Properties predicted by machine learning for possibly hypothetical materials (not first-principles results):

ErPt<sub>3</sub> on top of SiGe(110); ML-r2SCAN meta-GGA; interface energy: -0.16 J/m²
Tm on top of ZnS(001); ML-r2SCAN meta-GGA; interface energy: -3.87 J/m²
LaSn3 on CdSe(000-1); ML-r2SCAN meta-GGA; interface energy: -0.71 J/m²
Zr<sub>2</sub>Si on top of InGaP<sub>2</sub>(110); ML-r2SCAN meta-GGA; interface energy: 0.01 J/m²
MoAl<sub>5</sub> on top of Si(100); ML-r2SCAN meta-GGA; interface energy: 1.17 J/m²
CoSn<sub>2</sub> on top of GaSb(110); ML-r2SCAN meta-GGA; interface energy: 0.61 J/m²
Be on top of β-Ga<sub>2</sub>O<sub>3</sub>(100); ML-r2SCAN meta-GGA; interface energy: -3.52 J/m²
RuZn3 on CdS(000-1); ML-r2SCAN meta-GGA; interface energy: 0.55 J/m²
RuO<sub>2</sub> on top of CdSe(000-1); ML-r2SCAN meta-GGA; interface energy: 0.16 J/m²
NbAu<sub>2</sub> on top of ZnSe(110); ML-r2SCAN meta-GGA; interface energy: 1.18 J/m²
ZrIr<sub>3</sub> on top of Ga<sub>2</sub>AsP(110); ML-r2SCAN meta-GGA; interface energy: 0.45 J/m²
NbH<sub>2</sub> on top of AlP(001); ML-r2SCAN meta-GGA; interface energy: 0.98 J/m²
Mg<sub>2</sub>Er on top of O-terminated diamond(111); ML-r2SCAN meta-GGA; interface energy: -6.24 J/m²
La<sub>3</sub>Sn<sub>7</sub> on top of H-terminated diamond(100); ML-r2SCAN meta-GGA; interface energy: 0.87 J/m²
Rh<sub>2</sub>P on top of CdTe(110); ML-r2SCAN meta-GGA; interface energy: 1.04 J/m²
TiSi on diamond(111); ML-r2SCAN meta-GGA; interface energy: 2.93 J/m²
FeCo<sub>2</sub>Al on top of AlGaAs<sub>2</sub>(110); ML-r2SCAN meta-GGA; interface energy: 2.12 J/m²
RhTe on 6H-SiC(0001); ML-r2SCAN meta-GGA; interface energy: 0.82 J/m²
V<sub>4</sub>As<sub>3</sub> on top of AlN(0001); ML-r2SCAN meta-GGA; interface energy: 2.28 J/m²
Cr<sub>3</sub>Si on top of 3C-SiC(110); ML-r2SCAN meta-GGA; interface energy: 3.05 J/m²
V<sub>3</sub>Rh on top of 3C-SiC(110); ML-r2SCAN meta-GGA; interface energy: 2.07 J/m²
CuAl2 on GaP(110); ML-r2SCAN meta-GGA; interface energy: 0.87 J/m²
Mo3Si on AlGaSb2(110); ML-r2SCAN meta-GGA; interface energy: 1.46 J/m²
Sc<sub>3</sub>Si<sub>5</sub> on top of 3C-SiC(100); ML-r2SCAN meta-GGA; interface energy: 1.84 J/m²
MgPd on Si(001); ML-r2SCAN meta-GGA; interface energy: 0.54 J/m²
TiAl<sub>3</sub> on top of O-terminated diamond(110); ML-r2SCAN meta-GGA; interface energy: -3.89 J/m²
VB on AlGaSb2(001); ML-r2SCAN meta-GGA; interface energy: 2.06 J/m²
La3Se4 on c-BN(110); ML-r2SCAN meta-GGA; interface energy: 3.19 J/m²
Pt3Zn on ZnTe(001); ML-r2SCAN meta-GGA; interface energy: 0.76 J/m²
PdGa<sub>5</sub> on top of AlSb(110); ML-r2SCAN meta-GGA; interface energy: 0.40 J/m²
NiP<sub>3</sub> on top of O-terminated diamond(111); ML-r2SCAN meta-GGA; interface energy: -3.34 J/m²
ScPt3 on Si(111), with segregated In; ML-r2SCAN meta-GGA; interface energy: 0.06 J/m²